Surrogate-model predictions for possibly hypothetical materials (not calculations)

[ML-DFT (r2SCAN)] Rb2AsP2 (space group Fmmm, no. 69), (111) facet: IP = 2.69 eV
[ML-DFT (r2SCAN)] Ca2BeSb2 (space group I-42d), (103) surface: IP = 3.75 eV